# Learned estimates of DFT results for possibly hypothetical materials (not first-principles results)

| Formula | Symmetry | System | Method | Remark | Result |
|---|---|---|---|---|---|
| SrPd₂RuF₁₀ | P1̄, No. 2 | - | ML-r2SCAN | without LO-TO splitting | highest Γ-point phonon frequency 603 cm⁻¹ |
| Zr3Pd2Si2 | Pbcm | - | ML-r2SCAN | - | formation energy from the elements -0.90 eV atom⁻¹ |
| a-B₀.₄₅₃C₀.₂₉₁N₀.₂₅₆:H (14 at.% H, 1.856 g/cc) | - | - | ML-r2SCAN | a learned potential made the glass | static k value 7.05 |
| a-Al₁₈.₃Si₁₆.₆Hf₈.₇O₁₃N₄₃.₄ | - | - | ML-r2SCAN with HSE06's shift | a learned potential made the glass; this method failed a lab check | predicted optical band gap (Tauc) 3.88 eV |
| In₄Ge(001) | Cmmm, No. 65 | - | ML-r2SCAN | - | γ_surf 0.35 J/m2 |
| Sr₆SnO₈ | Fm3̄m, No. 225 | point defect Sn(Sr), in the growth that favours it most | ML-r2SCAN with HSE06 band edges | further charges may be stable | formation energy for E_F in the middle of the band gap 0.15 eV |
| In₀.₁₂₅Ga₀.₈₇₅Sb/In₀.₂₅Al₀.₇₅As heterostructure, pseudomorphic on InP₀.₈₇₅Sb₀.₁₂₅(001) | - | - | ML-HSE06 with spin–orbit coupling | this method failed a lab check | ΔE_c (In₀.₂₅Al₀.₇₅As relative to In₀.₁₂₅Ga₀.₈₇₅Sb) 0.00 eV |
| calcium molybdenum oxide(001) | I4₁/a, No. 88 | - | ML-r2SCAN+U | - | IP 7.82 eV |
| Fm-3m KCl(100) on I-42d CuInS2(110) | - | - | ML-r2SCAN+rVV10 with HSE06 band edges | - | ΔE_v (KCl relative to CuInS₂) -2.95 eV |
| BaRa₂Mg₉O₁₂ | C222₁, No. 20 | - | ML-r2SCAN | - | average linear thermal expansion coefficient at 300 K 9.8 ppm/K |
| Cu₂Al₂Se₃S | C2, No. 5 | point defect Pt(Al), in the growth that favours it most | ML-r2SCAN with HSE06 band edges | further charges may be stable | formation energy for E_F in the middle of the band gap 1.91 eV |
| Ca8Au3Ni12 | P2 | neutral Ca vacancy, Ca-rich | ML-r2SCAN | - | formation energy E_f 1.94 eV |
| Ba4Ca3Au4O12 | P-1 | - | ML-r2SCAN | - | electronic dielectric permittivity ε_el (r2SCAN meta-GGA) 5.10 |
| SbB₃O₆ | P6₃, No. 173 | - | ML-r2SCAN+rVV10 | without LO-TO splitting | highest Γ-point phonon frequency 1408 cm⁻¹ |
| Be₂GeSiAs₄ | I4̄, No. 82 | point defect Al(Ge) | ML-r2SCAN with HSE06 band edges | further charges may be stable | ε(0/-) − E_v 0.03 eV |
| NaLa₂O₂(AsO₄) | P1̄, No. 2 | - | ML-r2SCAN | - | B_0 88 GPa |
| Si0.90625Ge0.09375/Si on Si(001) | - | - | ML-HSE06 with spin–orbit coupling | this method failed a lab check | ΔE_c (Si relative to Si₀.₉₀₆₂₅Ge₀.₀₉₃₇₅) -0.03 eV |
| Zn5SnS6 | C2/m | neutral Sn vacancy, Sn-rich | ML-r2SCAN+rVV10 | - | formation energy E_f 0.81 eV |
| Zr(0001)–MoN(0001) interface | - | - | ML-r2SCAN+rVV10 | this method failed a lab check | reversible work per unit area to separate the interface into two free surfaces 5.46 J/m2 |
| IrSn | P63/mmc | (10-10) surface | an ML model of the study of adsorption in HSE06 (starting from r2SCAN's structures) | - | NH adsorption energy (HSE06) 0.70 eV |
| Nd7Mn9O28 | Pm | - | ML-r2SCAN | - | high-frequency dielectric constant ε_∞ 7.47 |
| Zn0.125Mg0.875S0.875Se0.125/In0.125Al0.3125Ga0.5625P on Ge(110) | - | - | ML-HSE06 with spin–orbit coupling | this method failed a lab check | ΔE_c (In₀.₁₂₅Al₀.₃₁₂₅Ga₀.₅₆₂₅P relative to Zn₀.₁₂₅Mg₀.₈₇₅S₀.₈₇₅Se₀.₁₂₅) -0.19 eV |
| ZrPdC₂ | R3̄m, No. 166 | - | ML-r2SCAN | - | free-carrier plasma frequency 4.20 eV |
| monocalcium gallate | Pna2₁, No. 33 | point defect Pt(Ga), in the growth that favours it most | ML-r2SCAN with HSE06 band edges | further charges may be stable | formation energy for E_F in the middle of the band gap 2.37 eV |